Estimated by a model fitted to DFT

ML-estimated r2SCAN+rVV10 gives Fm-3m Ba2MgWO6(100) on I41/a BaMoO4(001) a separation work of 1.09 J m-2.
ML-estimated r2SCAN+rVV10 gives Im-3m K(100) on P-3m1 La2O3(01-11) (remark: this method failed a lab check: work of separation) a separation work of 0.27 J m-2.
ML-estimated r2SCAN+rVV10 predicts that a film of Li(100) [Im-3m] on Rh(100) [Fm-3m] has a separation work of 3.28 J m-2.
ML-estimated r2SCAN+rVV10 predicts that the CuZn(110)/Zr-ended orthorhombic perovskite-type SrZrO<sub>3</sub>(101) interface (remark: this method failed a lab check: a work of adhesion's change between two substrates) has an ideal work of separation (W<sub>sep</sub>) of 1.11 J m-2.
ML-estimated r2SCAN+rVV10 gives a film of TaS<sub>2</sub>(0001) [P6<sub>3</sub>/mmc] on LaB<sub>6</sub>(111) [Pm-3m] a separation work of 1.07 J m-2.
ML-estimated r2SCAN+rVV10 predicts that a film of Ag(100) [Fm-3m] on CuAl(10-1) [C2/m] has a separation work of 2.11 J m-2.
ML-estimated r2SCAN+rVV10 gives a film of TiSb<sub>2</sub>(110) [I4/mcm] on TeO<sub>2</sub>(101) [P4<sub>1</sub>2<sub>1</sub>2] (remark: this method failed a lab check: work of separation) a separation work of 1.51 J m-2.
ML-estimated r2SCAN+rVV10 predicts that a film of InAs(111)A [F-43m] on SiO<sub>2</sub>(101) [I-42d] has a separation work of 1.45 J m-2.